Estimates, from a fitted model

Table. ML-estimated ε_0.
Co2Fe3Se6O18, 10.7
zirconium titanium sulfide (ZrTiS4), 85
Mg(BaN)2, 29.9
barium thulium copper oxide (BaTm2Cu2O6), 17.8
lead platinum oxide (PbPtO3), 20.3
Pb3Re2Te9O28, 23.3
Ti2La2SeO9, 25.9
CuC6O3N4H4, 3.86
Er2Ir2S2O13, 9.3
YCTaO6, 16.9
NaZnVO4, 8.1
BaSr2Ge2O7, 10.6
manganese zinc oxide (Mn0.97Zn0.03O), 20.1
samarium bismuth sulfide (SmBiS3), 40.5
Be2HoSi2SbP4, 14.5
caesium selenide (Cs2Se), 7.3
Ba2YNbCe0.0157Dy0.0003O6.032, 43.0
cesium phosphide (Cs3P) (space group P6/mmm, no. 191), 13.0
TiPtO4, 25.4
iron gallium oxide (Fe1.7Ga0.3O3), 18.7
PrCO3, 11.7
K3Hg2Cl7, 9.2
Mo3Er3Li7Br6O14, 8.3
Ca2TiGe2O8 (space group P4bm, no. 100), 27.7